Surrogate-model predictions for known or invented materials (not first-principles results)

When La5Ni2Bi (I4/mcm, #140) is calculated with ML-DFT-r2SCAN (remark: without LO-TO splitting), the top zone-centre optical mode is 143 1/cm.
When SnRu2Se4 (Pnma, #62) is calculated with ML-r²SCAN+rVV10 (remark: without LO-TO splitting), the top zone-centre optical mode is 273 1/cm.
We ran ML-DFT-r2SCAN on AuCrSnS4 (C2/c, #15) (remark: without LO-TO splitting) and found that its top zone-centre optical mode is 376 1/cm.
When Rb3ReO5 (P21, #4) is calculated with ML-r²SCAN0 (remark: without LO-TO splitting), the top zone-centre optical mode is 936 1/cm.
We ran ML-DFT-r2SCAN on Li2AlNb2VO10 (I4/m, #87) (remark: without LO-TO splitting) and found that its top zone-centre optical mode is 953 1/cm.
When Rb4ThGe4Te5S3 (I4/mmm, #139) is calculated with ML-r²SCAN+rVV10 (remark: without LO-TO splitting), the top zone-centre optical mode is 337 1/cm.
When Be8Cd7Sn4HgGe12P32 (I-4, #82) is calculated with ML-DFT-r2SCAN (remark: without LO-TO splitting), the top zone-centre optical mode is 520 1/cm.
We ran ML-DFT-r2SCAN on CGa2S4 (I-4, #82) (remark: without LO-TO splitting) and found that its top zone-centre optical mode is 914 1/cm.
When Sr6As3P (P21/c, #14) is calculated with ML-r²SCAN+rVV10 (remark: without LO-TO splitting), the top zone-centre optical mode is 242 1/cm.
We ran ML-r²SCAN+rVV10 on BiAtCl3F3 (C2/m, #12) (remark: without LO-TO splitting) and found that its top zone-centre optical mode is 443 1/cm.
When SrNi2O3 (Cmmm, #65) is calculated with ML-r²SCAN+U+rVV10 (remark: without LO-TO splitting), the top zone-centre optical mode is 620 1/cm.
We ran ML-DFT-r2SCAN on Hf3Zn7Cu2Re6Pd2 (Imm2) (remark: without LO-TO splitting) and found that its top zone-centre optical mode is 306 1/cm.